These calculated values have been blurred a little, so none is exact.

Question: For P63/mcm Sc5Ge3(10-11) on Fddd TiGe2(111), what is the work of separation in approximate r2SCAN+rVV10? Answer: 2.21 J m⁻².
The approximate r2SCAN+rVV10 data give the work of separation for R-3m Sb(0001) on I4/mcm CuAl2(110) as about 1.2 J m⁻².
The table lists the approximate r2SCAN+rVV10 work of separation for I4/mmm Ca4Bi2O(001) on C2/c GdNbO4(110) as about 1.1 J m⁻².
Note on P21/c Pd7Se2(001) on Pm-3m ScPt3(100): work of separation with approximate r2SCAN+rVV10 is about 3.5 J m⁻².
